compound	space group	system	method	remark	result
Zr(0001)/molybdenum disilicide-type MoSi2(001)	-	-	ML-r2SCAN+rVV10	this method failed a lab check	work of separation 4.3 J/m²
Ca1 In1 Li1 Mg1 Te4	I-4	-	ML-r2SCAN+rVV10	-	estimated band gap 2.3 eV
Bi	C2/m	dilute Mg dopant	ML-r2SCAN+rVV10	-	heat of solution from its element 0.2 eV
Ti2Pd3 on diamond(111)	-	-	ML-r2SCAN with HSE06 band edges	this method failed a lab check	electron barrier 3.9 eV